ML estimates for real and hypothetical materials (not simulated directly)

Calculations on InP3Ra2Ti6 [P-62m, hexagonal] with ML-r²SCAN yield a plasma frequency of 2.0 eV.